These calculated values have been blurred a little, so none is exact

Calculations on substitutional N on the O sublattice paired with N replacing an O atom in crystalline InGaZnO4, with Ga and Zn ordered in rows with approximate HSE06 (remark: N_O–N_O(+4) can rearrange into a lower defect; N_O–N_O(+4) may not be converged; N_O–N_O(+3) may not be converged) yield a transition level for +4/+3 relative to the VBM of 1.31 eV.
With approximate HSE06, we obtain for a nearest-neighbor pair of nitrogen at a selenium site and chlorine at a selenium site in zinc-blende ZnSe a E_B (neutral) of 2.61 eV.
Calculations on the nearest-neighbour configuration of Al substituting for Si and one Sc atom in place of a host Si atom in 4H-SiC with approximate HSE06 yield a fixed-charge binding energy for Al_Si(-1) + Sc_Si(-1) → Al_Si–Sc_Si(-2) of -0.49 eV.
Calculations on substitutional Re on the Ti sublattice diffusing with a Ti vacancy in TiN [Fm-3m] (rock-salt) with approximate r2SCAN yield a migration barrier (in all three dimensions) of 4.49 eV.
With approximate HSE06, we obtain for Cl occupying one O site immediately neighbouring the Zn_Cu substitutional defect in cuprite Cu2O (remark: the host may rearrange around Cl_O–Zn_Cu(-1); the host may rearrange around Cl_O(-1)) a binding energy (positive if they attract) (Cl_O(-1) + Zn_Cu(0) → Cl_O–Zn_Cu(-1)) of 1.09 eV.
Calculations on Cd replacing a Ga atom beside Cd on the Ga site in wurtzite GaN [P63mc] with approximate HSE06 yield a -1/-2 level, VBM-referenced of 0.94 eV.
Calculations on the nearest-neighbour pair of B at a site normally held by Ge and As occupying one Ge site in germanium with approximate HSE06 yield a binding energy with the Fermi level at mid-gap of 0.61 eV.
Calculations on a single C atom replacing O immediately neighbouring the Lu_Hf substitutional defect in monoclinic HfO2 [P21/c] with approximate HSE06 yield a binding energy (attraction positive) for C_O(+4) + Lu_Hf(-1) → C_O–Lu_Hf(+3) of 1 eV.